A fitted model's guesses for materials that may not exist

tetragonal Y7Sn3C2 [I4/mmm, #139] by ML-r2SCAN meta-GGA -> bulk modulus B_0 75 GPa
monoclinic Zn2VO4 [C2/m, #12], temperature: 300 K by ML-r²SCAN+U -> κ_L (isotopically pure) 4.3 W m-1 K-1